| Crystal | Space group | Theory | Energy of formation [eV/atom] |
|---|---|---|---|
| Ti5VTl6 | Immm | ML-r²SCAN | -0.01 |